Estimated by a model fitted to DFT

Formula; Symmetry; Case; Functional; Remark; Result
C; -; interstitial As atoms with charge 0, diamond-cubic; surrogate r2SCAN; -; kinetic barrier to long-range diffusion 3.07 eV
bixbyite In2O3; -; Ni(i) in charge state 0; ML-estimated HSE06; -; migration barrier 0.92 eV
monoclinic HfO2; -; Cu interstitial paired with a K atom at an interstitial site; ML-predicted HSE06; shallow levels aren't counted; transition level above valence band (+3/+2) 2.14 eV
2H-MoS2; -; K_Mo-Nb_Mo complex; ML-HSE06; shallow levels aren't counted; transition level below conduction band (+1/0) 1.38 eV
4H-SiC; P63mc; nearest-neighbor pair of a Mn_i interstitial and a S atom occupying a C site; estimated HSE06; -; binding energy (positive if they attract) (S_C(+2) + Mn_i(+2) → S_C–Mn_i(+4)) -2.21 eV
anatase TiO2; I41/amd; C interstitial beside La in place of one Ti atom; ML-HSE06; shallow levels aren't counted; (+1/0) level measured from the valence band maximum 3.37 eV
CdTe; F-43m; Ca migration by the interstitial mechanism, zinc-blende, charge +2; ML-predicted r2SCAN; -; migration barrier 0.94 eV
sapphire (Al2O3); -; pair made of a Li-on-Al substitution and vanadium at an interstitial site; estimated HSE06; -; binding energy Eb (Li_{Al}⁻¹ + vanadium_{i}⁺³ -> (Li_{Al}-vanadium_{i})⁺², positive = bound) 2.6 eV
beta-Ga2O3; C2/m; C on Ga's site next to I on O's site; surrogate HSE06; -; complex binding energy, C_Ga(+1) + I_O(+1) → C_Ga–I_O(+2) 0.74 eV
zinc-blende InP; -; nearest-neighbour pair of a single N interstitial and the Sn-on-In substitution; estimated HSE06; -; complex binding energy for total charge +2 -0.22 eV
zinc-blende GaAs; F-43m; Zn occupying one Ga site paired with the Sr_Ga substitutional defect at nearest-neighbour distance; estimated HSE06; -; binding energy of the complex formed via Sr_Ga(-1) + Zn_Ga(-1) → Sr_Ga–Zn_Ga(-2) -0.23 eV
Si3N4; -; interstitial Bi atom carrying total charge 0, β-phase; estimated r2SCAN; -; diffusion barrier 0.28 eV
wurtzite AlN; -; Ca on Al's site next to Sc on Al's site; ML-HSE06; -; E_B (neutral) 0.01 eV
germanium; -; Al on Ge's site next to interstitial N; surrogate HSE06; shallow levels aren't counted; thermodynamic 0/-1 level above the valence band 0.72 eV
rutile SnO2; -; Li substituting for Sn adjacent to Ga substituting for Sn; ML-estimated HSE06; -; binding energy for all-neutral constituents 1.35 eV
HfZrO4; Pc; Zn_Hf-Zr_Hf pair, an ordered alloy; ML-HSE06; -; complex binding energy with E_F at mid-gap 0.13 eV
ZnO; P63mc; mobile interstitial Ru in the +2 charge state, wurtzite; estimated r2SCAN; -; long-range migration barrier 1.53 eV
wurtzite GaN; P63mc; B atom occupying a Ga site paired with a Mn interstitial; ML-estimated HSE06; -; binding energy (positive if they attract) (B_Ga(0) + Mn_i(+1) → B_Ga–Mn_i(+1)) 1.37 eV
bulk 2H-WS2; -; Cl on the S site next to an Y_W substitution; ML-HSE06; -; binding energy of the complex formed via Cl_S(+1) + Y_W(-2) → Cl_S–Y_W(-1) 1.57 eV
Si-I; -; 1NN complex of In occupying one Si site with Zn at a site normally held by Si; surrogate HSE06; -; fixed-charge binding energy for In_Si(-1) + Zn_Si(0) → In_Si–Zn_Si(-1) 1.09 eV
h-BN; P63/mmc; B on N's site next to Ti on B's site; ML-predicted HSE06; -; stabilization energy of the pair in B_N(+1) + Ti_B(+1) + h⁺ → B_N–Ti_B(+3) 0.71 eV
α-quartz SiO2; -; single Li atom replacing Si adjacent to interstitial C; ML-estimated HSE06; -; defect-pair binding energy for Li_Si(-3) + C_i(0) → Li_Si–C_i(-3) 1.09 eV
sinoite (Si2N2O); -; 1NN complex of Sr substituting for Si with O at an interstitial site; estimated HSE06; shallow levels aren't counted; transition level below conduction band (+2/+1) 6.09 eV
ZnTe; F-43m; interstitial As atoms carrying total charge 0, zinc-blende; ML-predicted HSE06; -; rate-limiting migration barrier 0.43 eV
tetragonal GeO2; -; Ga on Ge's site next to Zn on Ge's site; ML-HSE06; -; binding energy (attraction positive) for Ga_Ge(-1) + Zn_Ge(-1) → Ga_Ge–Zn_Ge(-2) -0.17 eV
cubic CaF2; -; Be_i defect adjacent to Ti occupying one Ca site; estimated HSE06; -; binding energy (positive if they attract) (Ti_Ca(0) + Be_i(+1) → Ti_Ca–Be_i(+1)) 1.09 eV
bulk 2H-WSe2; -; 1NN complex of Sn at a site normally held by W with substitutional N on the Se site; ML-predicted HSE06; -; binding energy (positive if they attract) (N_Se(0) + Sn_W(0) → N_Se–Sn_W(0)) 0.13 eV
zircon-type HfSiO4; -; N_O substitutional defect adjacent to Na on the Hf sublattice; ML-estimated HSE06; shallow levels aren't counted; -1/-2 transition level relative to the CBM (downward) 4.71 eV
SiGe, ordered as zinc blende (the real alloy is random); -; C occupying one Si site adjacent to one C atom in place of a host Ge atom; surrogate HSE06; -; complex binding energy for total charge 0 -0.69 eV
monoclinic ZrO2; -; Al on the Zr site paired with an extra, interstitial Cl atom; estimated HSE06; -; binding energy for E_F pinned at the conduction band's bottom 0.57 eV
rhombohedral LaAlO3; R-3c; Mo occupying one Al site with the O_i defect as its nearest neighbour; ML-HSE06; -; energy gain upon Mo_Al(+1) + O_i(0) → Mo_Al–O_i(+1) 0.77 eV
rock-salt MgO; -; Sn on Mg's site next to Zn on Mg's site; estimated HSE06; shallow levels aren't counted; distance of the 0/-1 level below the conduction band 0.36 eV